About these data: all values are estimated by a machine-learned model of the named method and are neither calculated nor measured. Some random noise has been added.

For the C_N-Ta_i associate in zinc-blende BN, the binding energy (positive if they attract) (between neutral defects) expected from ML-predicted DFT-HSE06 is 4.8 eV.
ML-predicted DFT-HSE06 pair binding energy (isolated defects minus complex) for neutral defects for Hf on Al's site next to interstitial Cr in α-Al2O3 (R-3c): 0.6 eV.
Next is a Ta dopant on a Ti site paired with Ru at an interstitial site in rutile (O2Ti), where ML-predicted DFT-HSE06 puts the pair binding energy (energy cost of separating the pair) for neutral pair from neutral constituents at about 0.2 eV.
Within the ML-predicted DFT-HSE06 approximation, the binding energy (positive if they attract) (between neutral defects) for a Mn interstitial defect complexed with Zn substituting for Si in sinoite (N₂OSi₂) takes the value 5.8 eV.
Turning to a Ge–Co defect pair (Ge_B–Coᵢ) in hexagonal boron nitride, the ML-predicted DFT-HSE06 E_bind for neutral pair from neutral constituents (positive means attraction) amounts to about 2.1 eV.
The ML-predicted DFT-HSE06 E_bind for neutral pair from neutral constituents (energy released on pairing) for a vacancy of B next to interstitial N in cubic BAs (F-43m) is 3.4 eV.
Question: For P_S–H_S in tungstenite (WS2) (#194), what is the binding energy of the complex (neutral pair from neutral constituents, > 0 is attractive) in ML-predicted DFT-HSE06? Answer: 1.1 eV.
Here the pair binding energy (positive if bound) for neutral pair from neutral constituents for a Br<sub>F</sub>-B<sub>Ca</sub> pair in fluorite CaF<sub>2</sub> is given by ML-predicted DFT-HSE06 as 1.1 eV.
ML-predicted DFT-HSE06 pairing energy (> 0 is attractive) for neutral pair from neutral constituents for S on O's site next to interstitial Nb in rutile TiO2 (P42/mnm): about 0.2 eV.
The ML-predicted DFT-HSE06 binding energy E_b (neutral defects, > 0 is attractive) for a vacancy of Zn next to interstitial Nb in wurtzite ZnO (P63mc) is 8.00 eV.
